Machine-learning estimates, not calculations

{"compound": "ZnS", "system": "Li(i) with charge +1, zinc-blende", "method": "surrogate r2SCAN", "long-range migration barrier [eV]": 0.55}
{"compound": "ZrO2", "system": "Sb atom at an interstitial site in charge state -1, tetragonal", "method": "ML-r2SCAN", "migration barrier [eV]": 0.92}